Calculated results with some random noise added

alpha-Al2O3 in R-3c, Ca on Al's site next to interstitial H; approximate HSE06; +2/+1 ionization level above the VBM: 0.11 eV
monoclinic HfO2 in P21/c, N atom at an interstitial site next to a N atom at an interstitial site; approximate HSE06; -1/-2 thermodynamic level (from VBM): 3.62 eV
bulk 2H-WS2, N_S-V_S pair; approximate HSE06 (remark: N_S–v_S(-2) has its parts in two layers); thermodynamic charge transition level (-1/-2) from the valence band: 0.93 eV
silicon, Au_Si-Fe_i pair; approximate HSE06 (remark: at or just beyond a band edge in HSE06); +2/+1 level relative to the VBM: -0.05 eV
monoclinic Ga2O3, S at a site normally held by O directly beside one H atom in an interstitial position; approximate HSE06 (remark: at or just beyond a band edge in HSE06); thermodynamic +1/-1 level above the valence band: 4.51 eV
zinc-blende AlAs in F-43m, missing Al atom; approximate HSE06 (remark: v_Al can rearrange into a lower defect); 0/-1 level relative to the VBM: 0.75 eV
4H-SiC, As on Si's site next to O on C's site; approximate HSE06; thermodynamic +2/+1 level above the valence band: 0.94 eV
zinc-blende CdTe, one Br atom in place of a host Te atom directly beside a vacant Cd site; approximate HSE06; (+1/-1) level measured from the valence band maximum: 0.05 eV
wurtzite ZnO in P63mc, 1NN complex of Sn substituting for Zn with the Li-on-Zn substitution; approximate HSE06 (remark: at or just beyond a band edge in HSE06); thermodynamic charge transition level (+1/0) from the valence band: 2.55 eV
α-quartz SiO2, Zr at a Si site paired with interstitial O; approximate HSE06; transition level above valence band (-1/-2): 4.84 eV
fluorite CaF2, vacancy of Ca next to a vacancy of F; approximate HSE06 (remark: the host may rearrange around v_Ca–v_F(+2); a lower state of v_Ca–v_F(+2) may be missing; the host may rearrange around v_Ca–v_F(+1)); +2/+1 level relative to the VBM: 0.22 eV
Hf0.5Zr0.5O2 in hafnia's polar orthorhombic form, with Hf and Zr in alternate (001) planes, substitutional F on the O sublattice; approximate HSE06; transition level for 0/-1 relative to the VBM: 5.25 eV
CuAu-I ordered InGaAs2 in P-4m2, vacancy on the As sublattice immediately neighbouring one Si atom in place of a host Ga atom, an ordered alloy; approximate HSE06; transition level for +1/0 relative to the VBM: 0.43 eV
2H-AlN, nearest-neighbour pair of a single Sc atom replacing Al and O at a site normally held by N; approximate HSE06; transition level above valence band (0/-1): 5.17 eV
rhombohedral LaAlO3 in R-3c, calcium in place of one lanthanum atom; approximate HSE06; position of the +1/0 level above the VBM: 0.28 eV
C-type Y2O3, Al at an Y site paired with a Ge_Y substitution; approximate HSE06; (+2/+1) level measured from the valence band maximum: 1.08 eV
wurtzite GaN, Be_Ga-V_Ga pair; approximate HSE06 (remark: Be_Ga–v_Ga(-4) may not be converged; Be_Ga–v_Ga can rearrange into a lower defect); transition level above valence band (-3/-4): 2.93 eV
cubic BN, vacancy left by a missing B atom paired with Si at a site normally held by B at nearest-neighbour distance; approximate HSE06; thermodynamic 0/-1 level above the valence band: 2.32 eV
zircon-type ZrSiO4, Y-on-Zr substitution and substitutional Y on the Zr site on neighbouring sites; approximate HSE06; energy of the -1/-2 transition above the valence band top: 1.11 eV
bulk 2H-MoS2, Re substituting for Mo next to Se replacing a S atom; approximate HSE06; transition level for +1/0 relative to the VBM: 0.85 eV
cubic Sc2O3 in Ia-3, Al substituting for Sc immediately neighbouring F on the O sublattice; approximate HSE06; 0/-1 ionization level above the VBM: 5.49 eV
zinc-blende GaSb in F-43m, single Ga atom replacing Sb immediately neighbouring the Si_Sb substitutional defect; approximate HSE06; ε(-1/-2) above the valence band maximum: -0.28 eV
beta-Si3N4, Ge on the Si sublattice paired with one Mg atom in place of a host Si atom at nearest-neighbour distance; approximate HSE06 (remark: Ge_Si–Mg_Si(-2) is lower with its parts further apart; Ge_Si–Mg_Si(-4) has rearranged away from the named sites; some electrons of Ge_Si–Mg_Si(-4) may be the host's own; Ge_Si–Mg_Si(-4) may not be converged); transition level above valence band (-2/-4): 4.94 eV
sinoite (Si2N2O), C on N's site; approximate HSE06; location of ε(0/-1) above the valence band edge: 3.12 eV